crystal; method; electron barrier [eV]
Al2SiO5(001) covered by Pt(001); ML-r²SCAN+rVV10 with HSE06 band edges; 4.29
Li2O(110) covered by Mo(110); ML-r²SCAN+rVV10 with HSE06 band edges; 2.91